Estimates from a network trained on simulations for possibly hypothetical materials (not simulated directly):

[ML-r2SCAN+rVV10] As2Te3 (100) (C2/m)/TbNiSb (110) (F-43m) interface (remark: this method failed a lab check): work of separation = 1.23 J/m²
[ML-r2SCAN+rVV10] Ni3Se2 (10-11) (R32)/NiSi3P4 (100) (I-42m) interface (remark: this method failed a lab check): work of separation = 1.06 J/m²
[ML-r2SCAN+rVV10] NdTe (100) (Fm-3m)/Mo3Ge (100) (Pm-3n) interface, fit 3 (remark: this method failed a lab check): work of separation = 1.97 J/m²
[ML-r2SCAN+rVV10] InAs (110) (F-43m)/Mg2Si (110) (Fm-3m) interface, fit 2 (remark: this method failed a lab check): work of separation = 1.54 J/m²
[ML-r2SCAN+rVV10] P63/mmc Ta3AlC2(0001) on Fd-3m C(110) (remark: this method failed a lab check): work of separation = 5.84 J/m²
[ML-r2SCAN+rVV10] PdCoO2 (01-15) (R-3m)/RuIn (110) (Pm-3m) interface (remark: this method failed a lab check): work of separation = 2.73 J/m²
[ML-r2SCAN+rVV10] PaN (100) (Fm-3m)/Ba3P14 (010) (P2_1/c) interface (remark: this method failed a lab check): work of separation = 1.52 J/m²
[ML-r2SCAN+rVV10] LaSn3 (111) (Pm-3m)/YAlO3 (110) (Pnma) interface (remark: this method failed a lab check): work of separation = 1.05 J/m²
[ML-r2SCAN+rVV10] Pd (100) (Fm-3m)/InP (110) (F-43m) interface (remark: this method failed a lab check): work of separation = 3.12 J/m²
[ML-r2SCAN+rVV10] Ba2BiSbO6 (10-11) (R-3)/TiPtSn (100) (F-43m) interface, fit 2 (remark: this method failed a lab check): work of separation = 1.53 J/m²
[ML-r2SCAN+rVV10] Pnma Co2Si(001) on R-3m MgCN2(01-12) (remark: this method failed a lab check): work of separation = 0.76 J/m²
[ML-r2SCAN+rVV10] P63/mmc Hf(10-10) on Amm2 BaTiO3(100), fit 2 (remark: this method failed a lab check): work of separation = 3.16 J/m²
[ML-r2SCAN+rVV10] Fm-3m NaI(100) on I-42d CuInTe2(110) (remark: this method failed a lab check): work of separation = 0.24 J/m²
[ML-r2SCAN+rVV10] BiTaO4 (010) (Pnna)/CaCO3 (10-11) (R-3c) interface (remark: this method failed a lab check): work of separation = 0.79 J/m²
[ML-r2SCAN+rVV10] Co (111) (Fm-3m)/GaSe (0001) (P6_3/mmc) interface (remark: this method failed a lab check): work of separation = 0.74 J/m²
[ML-r2SCAN+rVV10] Ag3Sn (001) (Pmmn)/CsAuCl3 (001) (I4/mmm) interface (remark: this method failed a lab check): work of separation = 0.41 J/m²
[ML-r2SCAN+rVV10] BAs (110) (F-43m)/MoO2 (100) (P4_2/mnm) interface (remark: this method failed a lab check): work of separation = 1.52 J/m²
[ML-r2SCAN+rVV10] Imm2 Cu2SnTe3(101) on R-3m PtCoO2(01-12) (remark: this method failed a lab check): work of separation = 1.09 J/m²
[ML-r2SCAN+rVV10] CdBr2 (0001) (P6_3mc) [4H polytype]/SrZnO2 (001) (Pnma) interface (remark: this method failed a lab check): work of separation = 0.35 J/m²
[ML-r2SCAN+rVV10] CuAu3 (110) (Pm-3m)/GaN (11-20) (P6_3mc) interface (remark: this method failed a lab check): work of separation = 1.77 J/m²
[ML-r2SCAN+rVV10] TaN (10-10) (P-62m)/Ge (111) (Fd-3m) interface (remark: this method failed a lab check): work of separation = 2.79 J/m²
[ML-r2SCAN+rVV10] Li3TaO4 (001) (C2/c)/InPO4 (010) (Cmcm) interface (remark: this method failed a lab check): work of separation = 0.85 J/m²
[ML-r2SCAN+rVV10] Im-3m Ta(110) on R-3 CaSnO3(01-12), fit 2 (remark: this method failed a lab check): work of separation = 2.84 J/m²
[ML-r2SCAN+rVV10] P63/mmc V2AlC(0001) on R-3m B6P(10-11) (remark: this method failed a lab check): work of separation = 5.03 J/m²